Output of a DFT surrogate

ML-r²SCAN+rVV10 run on amorphous La63Ti18Mg11Hf8 oxide (remark: a learned potential made the glass) finished: Young's modulus of elasticity = 92 GPa
ML-r2SCAN run on Sr3Ag2Ga in P4/mmm finished: modulus of rigidity (G) = 17.5 GPa